Machine-learning estimates, not calculations

crystal, theory, remark, work of separation [J/m²]
P-6m2 TaN(10-10) on Fm-3m SrTe(100), ML-predicted r2SCAN+rVV10, this method failed a lab check: work of separation, 0.6
monoclinic TaSb2(001) on an α-SrUO4(01-12) substrate, ML-predicted r2SCAN+rVV10, this method failed a lab check: work of separation, 2.5
P6/mmm MgB2(10-11) on P4/mbm Mo3B2(201), ML-predicted r2SCAN+rVV10, -, 4.2
B2 VTc(100) on a trigonal Ge2As2Te5(0001) substrate, ML-predicted r2SCAN+rVV10, this method failed a lab check: work of separation, 2.4
RuAl(110)/Ti-ended Ti3AlC2(0001) stack, ML-predicted r2SCAN+rVV10, "this method has passed no lab check, and failed one on pairs that react", 4.9
D03 LaMg3(100) on a cubic Mo3Si(100) substrate, ML-predicted r2SCAN+rVV10, -, 2.8
hexagonal Sr(10-10) on a cubic RbI(100) substrate, ML-predicted r2SCAN+rVV10, this method failed a lab check: work of separation, 0.2
tetragonal Nb3B2(110) on an orthorhombic InVO4(010) substrate, ML-predicted r2SCAN+rVV10, this method failed a lab check: work of separation, 3
half-Heusler NbFeSb(100) on a cubic BaSnO3(100) substrate, ML-predicted r2SCAN+rVV10, -, 2.2
Pnnm Pd2B(101) on P63/mmc V2GaC(0001), ML-predicted r2SCAN+rVV10, -, 4.7
Fm-3m YPo(100) on P63/mmc BN(0001), ML-predicted r2SCAN+rVV10, this method failed a lab check: work of separation, 0.4
tetragonal AlInP2(100) [zincblende (110)] on a tetragonal CaHCl(001) substrate, ML-predicted r2SCAN+rVV10, -, 0.3
hexagonal NbN(10-11) on an orthorhombic Ta3N5(110) substrate, ML-predicted r2SCAN+rVV10, this method failed a lab check: work of separation, 2.9
P-6m2 MoP(0001) on P6/mmm AlB2(10-11), ML-predicted r2SCAN+rVV10, -, 4.9
P6/mmm TiB2(0001) on Pmc21 ScAlN2(010) [wurtzite (10-10)], ML-predicted r2SCAN+rVV10, this method failed a lab check: work of separation, 2.7
F-43m SiC(110) on P42/mnm ZnF2(110), ML-predicted r2SCAN+rVV10, -, 2.3